Estimates, from a fitted model

For each compound: ML-estimated atomic volume [Å³]; ML-estimated Young's modulus [GPa]; ML-estimated formation enthalpy [eV/atom]; ML-estimated room-temperature thermal conductivity [W/(m K)]
InIrN2 = 12.08, 248, 0.05, 29
Co5ClO7 = 11.59, 108, -1.12, 3.5
NaPbO6 = 14.14, 48.8, -0.67, 1.6
LiNiP3O9 = 11.55, 100, -2.34, 3.1
LaCuBi5O10 = 15.45, 90, -1.60, 1.2
Ni2CoGe = 11.27, 130, -0.24, 21
WH2C2NO3 = 12.39, 37.7, -0.82, 4.2
CsBaFeO3 = 20.0, 60, -2.19, 1.5
Gd5Si2C2 = 21.8, 119, -0.64, 2.9
HfCo6O8 = 10.45, 176, -1.76, 4.0
EuAsS4 = 24.2, 38.1, -0.93, 1.9
Tb16Co4Br23 = 29.1, 37.9, -1.67, 0.9
Au0.97Co0.03 = 16.84, 79, 0.05, 170
Yb2Cd6Si4Ge = 21.1, 86, -0.25, 7.1
BaLiP3O9 = 13.16, 72, -2.76, 1.4
SO5 = 15.83, 11.2, -0.40, 2.2